Machine-learning estimates, not calculations

Task: estimate the estimated r²SCAN+rVV10 result for Pnma NiGe(001) deposited on Fm-3m Ni(111).
Answer: work of separation 3.3 J/m²

Q: What does estimated r²SCAN+rVV10 give for I4/mmm Bi2O2Te(112) on P42/mbc PdSe(100)?
A: The work of separation is 0.82 J/m².

Q: What does estimated r²SCAN+rVV10 give for P6/mmm AlB2(0001) deposited on I4/mmm TiAl3(112)?
A: The work of separation is 3.35 J/m².

Task: estimate the estimated r²SCAN+rVV10 result for Cmcm NbB(001) deposited on F-43m CuI(110) (remark: this method failed a lab check: work of separation).
Answer: work of separation 1.74 J/m²

Q: What does estimated r²SCAN+rVV10 give for Pnma IrGe(011) on Pm-3m SmRh(100)?
A: The work of separation is 3.54 J/m².

Task: estimate the estimated r²SCAN+rVV10 result for Ccce AuSn4(010) on I4/mcm Co2B(101).
Answer: work of separation 2.75 J/m²

Q: What does estimated r²SCAN+rVV10 give for I4/mcm W2B(101) deposited on Ibam V6Si5(011)?
A: The work of separation is 4.79 J/m².

Q: What does estimated r²SCAN+rVV10 give for Pmmn Ag3Sn(100) deposited on Pm-3m CsCl(110) (remark: this method failed a lab check: work of separation)?
A: The work of separation is 0.4 J/m².

Q: What does estimated r²SCAN+rVV10 give for the WO2(111) (tugarinovite type)–NiAl(110) interface (remark: this method has passed no lab check, and failed one on pairs that react)?
A: The work of separation is 1.96 J/m².

Task: estimate the estimated r²SCAN+rVV10 result for P21/c Bi2O3(010) deposited on P42/mnm TiO2(100).
Answer: work of separation 0.5 J/m²

Task: estimate the estimated r²SCAN+rVV10 result for Im-3m K(100) deposited on P63/mmc SrCuAs(10-10) (remark: this method failed a lab check: work of separation).
Answer: work of separation 0.52 J/m²

Task: estimate the estimated r²SCAN+rVV10 result for P63mc CdSe(11-20) deposited on I-42d CuInTe2(110).
Answer: work of separation 0.25 J/m²